K interstitial migration in KCaAs3O9 in P-6c2, no. 188 (ion charge: 1, path: the easiest) was studied in ML-r2SCAN on a learned potential's paths, where its migration energy equals 0.7 eV. N interstitial migration in V2N3 in Pnma, no. 62 (path: the easiest) was studied in ML-r2SCAN on a learned potential's paths, where its migration energy equals 1.0 eV.